| formula | symmetry | case | method | remark | result |
|---|---|---|---|---|---|
| interface of ZnCdSe (68.75% Zn) with Hg0.1875Zn0.5625Mg0.25Se on a (001) GaAs substrate | - | - | ML-HSE06 + SOC | this method failed a lab check | CBM of Hg0.1875Zn0.5625Mg0.25Se relative to Zn0.6875Cd0.3125Se -0.1 eV |
| (10-12) Ca2Si2Sn4PdS12 surface | P-6 | - | an ML model of the study of adsorption in HSE06 (starting from r2SCAN+rVV10's structures) | - | energy of sulfur adsorption with the Heyd–Scuseria–Ernzerhof (HSE06) functional 0.1 eV |
| (101) Cu3Ag2Al surface | Cmmm | - | ML-r²SCAN | - | surface energy per unit area 1.3 J/m2 |
| Rb2Na4Sr3As3H3 | Immm | - | ML-r²SCAN | - | effective mass of a hole (m*h) 1.2 m₀ |
| (110) K7NbP4 surface | Pmn21 | - | ML-r2SCAN+rVV10 | - | ionization potential 2.3 eV |
| amorphous La0.44Zr0.32Al0.24O0.66N0.66 | - | - | ML-r2SCAN+rVV10 | a learned potential made the glass | density 5.4 g/cm^3 |
| Pt | Fm-3m | dilute Mo solute | ML-r²SCAN | - | solution energy relative to the elemental solute -1.8 eV |
| Ag2CoFeF7 | P-1 | - | ML-r2SCAN+U | without LO-TO splitting | ω_max(Γ) 529 cm-1 |
| KTa3O8 | P21/c | - | ML-r2SCAN, quasi-harmonic to first order | - | mean linear thermal expansion coefficient at 300 K from r2SCAN 8 ppm/°C |
| La(111) on top of In2O3(0001) (corundum type) | - | - | ML-r2SCAN+rVV10 | this method failed a lab check | work of separation 3.1 J/m2 |
| (001) Mg2PtSe4 surface | P4122 | - | ML-r²SCAN | - | ionization potential 5.7 eV |
| Rh(001) on top of delafossite-structured CuAlO2(01−12) | - | - | ML-r2SCAN+rVV10 | this method failed a lab check | work of separation 1.7 J/m2 |
| Tl5Nb2Te4Br9 | Immm | - | ML-r2SCAN+rVV10 | - | effective mass of a hole (m*h) 1.2 m₀ |
| CsCdPdF5 | Imma | - | ML-r²SCAN | - | electronic contribution to the dielectric constant 2.7 |
| Sr2V2O7 | C2/m | Si on V's site | ML-HSE | further charges may be stable | transition level ε(0/-) measured from the VBM 1.5 eV |
| amorphous SiO2-Bi2O3-Al2O3-ZnO (molar ratio 70.2:12.5:6.5:10.7) | - | - | ML-r2SCAN+rVV10 | a learned potential made the glass | density 4.0 g/cm^3 |